# Approximate values from a learned model for possibly hypothetical materials

| Formula | Symmetry | Case | Functional | Remark | Result |
|---|---|---|---|---|---|
| HfSm3Ag3Te8 | R-3m, No. 166 | - | ML-DFT-HSE06 | 4f levels left out | estimated band gap 1.03 eV |
| (10-10) In3Pt2RhSc3 surface | P-62m, No. 189 | - | ML-DFT-r2SCAN | - | work function 3.91 eV |
| BaLa7VP8Os7 | R-3m, No. 166 | Os and La on each other's sites, charge: 0 | ML-DFT-r2SCAN | - | energy to exchange two nearby atoms 4.95 eV |
| IrBiKO6 | P312, No. 149 | - | ML-DFT-r2SCAN | - | hole mass 8.3 m_e |